bilayer of InGaS3 by ML-r2SCAN+rVV10 (remark: this method failed a lab check) -> work of separation W_sep 0.259 J/m2
bilayer of NiAl2Se4 by ML-r2SCAN+rVV10 (remark: this method failed a lab check) -> work of separation W_sep 0.261 J/m2
bilayer of BiOI by ML-r2SCAN+rVV10 (remark: this method failed a lab check) -> work of separation W_sep 0.270 J/m2
bilayer NbTe4I by ML-r2SCAN+rVV10 (remark: this method failed a lab check) -> work of separation W_sep 0.284 J/m2
bilayer of TaTe3 by ML-r2SCAN+rVV10 (remark: this method failed a lab check) -> work of separation W_sep 0.404 J/m2
bilayer of ThSe3 by ML-r2SCAN+rVV10 (remark: this method failed a lab check) -> work of separation W_sep 0.277 J/m2
bilayer of LaO2Se by ML-r2SCAN+rVV10 (remark: this method failed a lab check) -> work of separation W_sep 0.366 J/m2
bilayer ReSeS by ML-r2SCAN+rVV10 (remark: this method failed a lab check) -> work of separation W_sep 0.333 J/m2
bilayer of Bi2S3 by ML-r2SCAN+rVV10 (remark: this method failed a lab check) -> work of separation W_sep 0.271 J/m2
bilayer MoNi2S4 by ML-r2SCAN+rVV10 (remark: this method failed a lab check) -> work of separation W_sep 0.357 J/m2
bilayer of Ti2AsSe2 by ML-r2SCAN+rVV10 (remark: this method failed a lab check) -> work of separation W_sep 0.373 J/m2
bilayer Li2Sn(OH)6 by ML-r2SCAN+rVV10 (remark: this method failed a lab check) -> work of separation W_sep 0.463 J/m2
bilayer of SnTe2 by ML-r2SCAN+rVV10 (remark: this method failed a lab check) -> work of separation W_sep 0.323 J/m2
bilayer of TiCuTe2S6 by ML-r2SCAN+rVV10 (remark: this method failed a lab check) -> work of separation W_sep 0.338 J/m2
bilayer AlS by ML-r2SCAN+rVV10 (remark: this method failed a lab check) -> work of separation W_sep 0.225 J/m2
bilayer of FeAl2S4 by ML-r2SCAN+rVV10 (remark: this method failed a lab check) -> work of separation W_sep 0.265 J/m2
bilayer of AgCTeO3H3 by ML-r2SCAN+rVV10 (remark: this method failed a lab check) -> work of separation W_sep 0.395 J/m2
bilayer of LuTe3 by ML-r2SCAN+rVV10 (remark: this method failed a lab check) -> work of separation W_sep 0.391 J/m2
bilayer of NiI2 by ML-r2SCAN+rVV10 (remark: this method failed a lab check) -> work of separation W_sep 0.228 J/m2
bilayer of TiVS4 by ML-r2SCAN+rVV10 (remark: this method failed a lab check) -> work of separation W_sep 0.344 J/m2
bilayer of Ta2PtS6 by ML-r2SCAN+rVV10 (remark: this method failed a lab check) -> work of separation W_sep 0.342 J/m2
bilayer Hf3IrS8 by ML-r2SCAN+rVV10 (remark: this method failed a lab check) -> work of separation W_sep 0.317 J/m2
bilayer of CdBr2 by ML-r2SCAN+rVV10 (remark: this method failed a lab check) -> work of separation W_sep 0.185 J/m2
bilayer of BaPSe3 by ML-r2SCAN+rVV10 (remark: this method failed a lab check) -> work of separation W_sep 0.252 J/m2